ML estimates.

crystal & symmetry & functional & remark & maximum zone-center phonon frequency (no LO-TO splitting) [cm-1] \\
\hline
VO(OH) & R3m & ML-r²SCAN+U & without LO-TO splitting & 2617 \\
CdLu₂MgS₈Tb₂ & P4/mmm, no. 123 & ML-r²SCAN+rVV10 & without LO-TO splitting & 367 \\
CdGe₂P₄Zn & I4̄, no. 82 & ML-r²SCANh & without LO-TO splitting & 396 \\
InPd₂Y₂ & Cmmm, no. 65 & ML-r2SCAN & without LO-TO splitting & 184 \\
Zn2(VO4)(OH) & P-1 & ML-r2SCAN & without LO-TO splitting & 3688 \\
chalcopyrite copper aluminum telluride & - & ML-r2SCAN & without LO-TO splitting & 318 \\
YTa3O9 & P21/m & ML-r2SCAN & without LO-TO splitting & 919 \\
Mg₃MnSe₄ & P4̄3m, no. 215 & ML-r²SCAN+rVV10 & without LO-TO splitting & 300 \\
GdH₃S₃ & P6₃/m, no. 176 & ML-r²SCAN+rVV10 & without LO-TO splitting & 2784 \\
Ra3Sc4O9 & Pnma & ML-r²SCAN0 & without LO-TO splitting & 727 \\
Ce₉Li₅Na₁₂Nd₄S₃₀ & P4/mmm, no. 123 & ML-r2SCAN & without LO-TO splitting & 377 \\
CsNb₂O₇Sc & P4/mmm, no. 123 & ML-r2SCAN & without LO-TO splitting & 923 \\
KO₂Tm & R3̄m, no. 166 & ML-r2SCAN & without LO-TO splitting & 495 \\
NdBi2O4I & P4/mmm & ML-r2SCAN & without LO-TO splitting & 512 \\
S₁₄SeTeZr₆ & P3, no. 143 & ML-r²SCAN+rVV10 & without LO-TO splitting & 398 \\
ScIn2O2 & P63/mmc & ML-r2SCAN & without LO-TO splitting & 532 \\
Ag3CrO4 & P212121 & ML-r²SCAN+U & without LO-TO splitting & 823 \\
In₂Sr & Imma, no. 74 & ML-r2SCAN & without LO-TO splitting & 150 \\
AsO₇Sc₃ & R3m, no. 160 & ML-r2SCAN & without LO-TO splitting & 908 \\
NiO₈P₂SrZn & P1̄, no. 2 & ML-r²SCAN+U & without LO-TO splitting & 1144 \\
AsKNiS₄ & P4₂/mnm, no. 136 & ML-r²SCAN+rVV10 & without LO-TO splitting & 469 \\
AlCdPSe & R3m, no. 160 & ML-r²SCAN+rVV10 & without LO-TO splitting & 413 \\
Cu₂InMnTe₄ & I4̄, no. 82 & ML-r²SCAN+rVV10 & without LO-TO splitting & 196 \\
MgCr2Te2S8 & Imm2 & ML-r2SCAN & without LO-TO splitting & 413 \\
Cl₂Cs₂F₂Mg & I4/mmm, no. 139 & ML-r²SCAN+rVV10 & without LO-TO splitting & 368 \\
Cs₈Ge₁₆O₃Te₂₁Tl₈ & C2/c, no. 15 & ML-r²SCAN+D4 & without LO-TO splitting & 556 \\
Lu₂O₇SbSc & Imma, no. 74 & ML-r2SCAN & without LO-TO splitting & 809 \\
LiNbO₆W & Pbcn, no. 60 & ML-r²SCANh & without LO-TO splitting & 977 \\
cobalt bromide & P3̄m1, no. 164 & ML-r²SCAN+U+rVV10 & without LO-TO splitting & 217 \\
BiNdO₆Ra₂ & R3̄c, no. 167 & ML-r2SCAN & without LO-TO splitting & 666 \\
Mg₆N₂Te₃ & I4/mmm, no. 139 & ML-r²SCAN+rVV10 & without LO-TO splitting & 563 \\
AsCaPd & P6₃/mmc, no. 194 & ML-r2SCAN & without LO-TO splitting & 244 \\